Estimates for ideal, clean interfaces

Compound & Functional & Remark & Interfacial work of separation [J m-2] \\
\hline
tetragonal Hf3Ge2(110) on a tetragonal bismuth oxyiodide (001) substrate & surrogate r2SCAN+rVV10 & this method failed a lab check: work of separation & 0.7 \\
orthorhombic hafnium disilicide (001) on an orthorhombic Sr3As4(010) substrate & surrogate r2SCAN+rVV10 & this method failed a lab check: work of separation & 1.2 \\
cubic MgAg(111) on a tetragonal lanthanum copper oxysulfide (001) substrate & surrogate r2SCAN+rVV10 & this method failed a lab check: work of separation & 1.9 \\
beryllium(0001) on a PdCoO2(01−12) substrate & surrogate r2SCAN+rVV10 & this method has passed no lab check, and failed one on pairs that react & 2.8 \\
cubic yttrium antimonide (100) on a tetragonal magnesium fluoride (100) substrate & surrogate r2SCAN+rVV10 & this method failed a lab check: work of separation & 0.5 \\
titanium dioxide (101) (P4_2/mnm) on an orthorhombic AlO2H(100) substrate & surrogate r2SCAN+rVV10 & - & 2.1 \\
P6/mmm VB2(10-11) on I4/mmm RbAgO(110) & surrogate r2SCAN+rVV10 & this method failed a lab check: work of separation & 0.5 \\
hexagonal tantalum diboride (10-12) on a trigonal silver subfluoride (01-11) substrate & surrogate r2SCAN+rVV10 & - & 3 \\
P42/nmc Nb4O5(100) on P-3m1 CaZn2As2(10-11) & surrogate r2SCAN+rVV10 & this method failed a lab check: work of separation & 1.6 \\
hexagonal chromium antimonide (0001) on a tetragonal dimolybdenum boride (101) substrate & surrogate r2SCAN+rVV10 & - & 3.6 \\
lanthanum(111) on a Ta-terminated Ta2AlC(0001) substrate & surrogate r2SCAN+rVV10 & this method has passed no lab check, and failed one on pairs that react & 3.1 \\
tetragonal dihafnium silicide (101) on a rock-salt potassium fluoride (100) substrate & surrogate r2SCAN+rVV10 & this method failed a lab check: work of separation & 0.7 \\
Cmcm LaRh(111) on P21/c ZrO2(11-1) & surrogate r2SCAN+rVV10 & this method failed a lab check: work of separation & 1.3 \\
hexagonal magnesium(0001) on a hexagonal cadmium sulfide (0001)A substrate & surrogate r2SCAN+rVV10 & this method failed a lab check: work of separation & 1.3 \\
B2 TbMg(100) on an orthorhombic Bi2TeO5(100) substrate & surrogate r2SCAN+rVV10 & this method failed a lab check: work of separation & 3.6 \\
tetragonal lanthanum oxyfluoride (100) on a tetragonal zinc tin arsenide (110) substrate & surrogate r2SCAN+rVV10 & - & 1.2 \\
antimony(0001) on a N-terminated tungsten carbide-structured tantalum nitride (10−12) substrate & surrogate r2SCAN+rVV10 & this method has passed no lab check, and failed one on pairs that react & 0.5 \\
chalcopyrite silver indium telluride (110) on a tetragonal magnesium fluoride (110) substrate & surrogate r2SCAN+rVV10 & - & 0.5 \\
L12 NbIr3(110) on a CrB-type nickel monoboride (111) substrate & surrogate r2SCAN+rVV10 & - & 4.5 \\
orthorhombic yttrium monosilicide (111) on a fcc actinium(100) substrate & surrogate r2SCAN+rVV10 & - & 1.6 \\
Fd-3m LaMg2(111) on Fm-3m HgPo(110) & surrogate r2SCAN+rVV10 & - & 2.4 \\
hexagonal niobium nitride (10-10) on a fcc nickel(110) substrate & surrogate r2SCAN+rVV10 & - & 2.9 \\
orthorhombic SrCaGe(001) on an orthorhombic disilicon dinitride oxide (100) substrate & surrogate r2SCAN+rVV10 & - & 2.6 \\
P63/mmc Be(0001) on P6/mmm TaB2(10-11) & surrogate r2SCAN+rVV10 & - & 2.7 \\
cubic scandium dodecaboride (110) on a hcp thallium(0001) substrate & surrogate r2SCAN+rVV10 & - & 1.6 \\
cubic LaNi2(111) on a hexagonal cadmium selenide (0001)B substrate & surrogate r2SCAN+rVV10 & this method failed a lab check: work of separation & 2.1 \\
Fm-3m LaN(100) on I-4 Cu2ZnSnS4(001) & surrogate r2SCAN+rVV10 & - & 1.6 \\
hexagonal niobium nitride (10-10) on a B27-TiB(001) substrate & surrogate r2SCAN+rVV10 & - & 3.1 \\